# Output of a DFT surrogate

[ML-r2SCAN, quasi-harmonic to first order] B2Be19N9 [P4mm]: mean linear thermal expansion coefficient at 300 K from r2SCAN = 7.8 ppm/K
[ML-r2SCAN, quasi-harmonic to first order] N4SrTh3 [Pm-3m]: mean linear thermal expansion coefficient at 300 K from r2SCAN = 7.5 ppm/K
[ML-r2SCAN+rVV10, quasi-harmonic to first order] Ag2S4SiZn [I-42m]: mean linear thermal expansion coefficient at 300 K from r2SCAN = 6.9 ppm/K
[ML-r2SCAN, quasi-harmonic to first order] AuIn2Na3O24S6 [P-1]: mean linear thermal expansion coefficient at 300 K from r2SCAN = 17.7 ppm/K
[ML-DFT (r2SCAN)] Ir9La4Si2 [C2/m]: αV/3 at 300 K = 7.7 ppm/K
[ML-DFT (r2SCAN)] B4CuHo2O10 [P2_1/c]: αV/3 at 300 K = 5.3 ppm/K
[ML-r2SCAN, quasi-harmonic to first order] LaMg2P2 [P-3m1]: mean linear thermal expansion coefficient at 300 K from r2SCAN = 11.4 ppm/K
[ML-DFT (r2SCAN)] PtZn3 [P4_2/mnm]: αV/3 at 300 K = 13.7 ppm/K
[ML-r2SCAN, quasi-harmonic to first order] CaO13P3SbTl2 [P-6c2]: mean linear thermal expansion coefficient at 300 K from r2SCAN = 7.4 ppm/K
[ML-r2SCAN+rVV10] Ba2Cu2S11Sm3Zr [P-1]: αV/3 at 300 K = 12.6 ppm/K
[ML-r2SCAN+U] Na4LiF5 [P3m1]: αV/3 at 300 K = 29.9 ppm/K
[ML-r2SCAN, quasi-harmonic to first order] As2MgNi5 [P4_332]: mean linear thermal expansion coefficient at 300 K from r2SCAN = 14.1 ppm/K
[ML-r2SCAN, quasi-harmonic to first order] Hf4BN3 [Pm-3m]: mean linear thermal expansion coefficient at 300 K from r2SCAN = 6.4 ppm/K
[ML-r2SCAN, quasi-harmonic to first order] ZnCu2Sn2TePd9 [P-62m]: mean linear thermal expansion coefficient at 300 K from r2SCAN = 15.3 ppm/K
[ML-r2SCAN, quasi-harmonic to first order] Sc2Be2InN2 [P3m1]: mean linear thermal expansion coefficient at 300 K from r2SCAN = 9.3 ppm/K
[ML-DFT (r2SCAN)] MgO3Ti [R3c]: αV/3 at 300 K = 7.9 ppm/K
[ML-r2SCAN+rVV10, quasi-harmonic to first order] Zn4Te3Se [P-43m]: mean linear thermal expansion coefficient at 300 K from r2SCAN = 8.0 ppm/K
[ML-r2SCAN, quasi-harmonic to first order] Al6CLa8 [Fm-3m]: mean linear thermal expansion coefficient at 300 K from r2SCAN = 11.1 ppm/K
[ML-r2SCAN, quasi-harmonic to first order] Al3C3Ti2V4 [C2/c]: mean linear thermal expansion coefficient at 300 K from r2SCAN = 7.0 ppm/K
[ML-r2SCAN+rVV10, quasi-harmonic to first order] BiInS2 [R-3m]: mean linear thermal expansion coefficient at 300 K from r2SCAN = 19.2 ppm/K
[ML-DFT (r2SCAN)] MnFeCuSi [F-43m]: αV/3 at 300 K = 13.1 ppm/K
[ML-r2SCAN, quasi-harmonic to first order] P4Ta2Tm [P-62m]: mean linear thermal expansion coefficient at 300 K from r2SCAN = 7.9 ppm/K
[ML-r2SCAN, quasi-harmonic to first order] Ca2PtSi [Amm2]: mean linear thermal expansion coefficient at 300 K from r2SCAN = 13.8 ppm/K
[ML-r2SCAN+rVV10, quasi-harmonic to first order] AgBa8P5 [P2_1/m]: mean linear thermal expansion coefficient at 300 K from r2SCAN = 14.2 ppm/K
[ML-r2SCAN, quasi-harmonic to first order] FLuO3Pd [P2_1]: mean linear thermal expansion coefficient at 300 K from r2SCAN = 6.2 ppm/K
[ML-r2SCAN, quasi-harmonic to first order] C4GaNSi4 [R3m]: mean linear thermal expansion coefficient at 300 K from r2SCAN = 2.6 ppm/K
[ML-r2SCAN, quasi-harmonic to first order] Ba4Dy2NiGa2O11 [C2/m]: mean linear thermal expansion coefficient at 300 K from r2SCAN = 11.0 ppm/K
[ML-r2SCAN+rVV10, quasi-harmonic to first order] BiS6SrV5 [F-43m]: mean linear thermal expansion coefficient at 300 K from r2SCAN = 9.7 ppm/K
[ML-r2SCAN, quasi-harmonic to first order] AlBiGa4K6O12 [R3m]: mean linear thermal expansion coefficient at 300 K from r2SCAN = 11.3 ppm/K
[ML-r2SCAN+U] Nd2Ge2O7 [I41/a]: αV/3 at 300 K = 6.4 ppm/K
[ML-DFT (r2SCAN)] CuMgO2 [Pmma]: αV/3 at 300 K = 11.1 ppm/K
[ML-r2SCAN, quasi-harmonic to first order] CaO6SrTa2 [P-1]: mean linear thermal expansion coefficient at 300 K from r2SCAN = 7.1 ppm/K